ordered Cd<sub>0.25</sub>Zn<sub>0.75</sub>S (space group I-42m, no. 121), point defect Zn<sub>S</sub> / ML-DD-RSH-CAM (remark: further charges may be stable) / (+1/0) thermodynamic transition level above the valence band edge: 2.5 eV
CuHg2GaS4 (space group I-4), Au on Ga's site / ML-HSE06 (remark: further charges may be stable) / (+1/0) thermodynamic transition level above the valence band edge: 0.1 eV
C<sub>3</sub>H<sub>8</sub>N<sub>4</sub>O<sub>2</sub>S (space group P2<sub>1</sub>/c, no. 14), point defect V<sub>N</sub> / ML-HSE06 (remark: further charges may be stable) / (+1/0) thermodynamic transition level above the valence band edge: 1.8 eV
Hf1 Na2 O7 Si2 (space group P-1, no. 2), point defect Nb<sub>Hf</sub> / ML-HSE06 (remark: further charges may be stable) / (+1/0) thermodynamic transition level above the valence band edge: 3.8 eV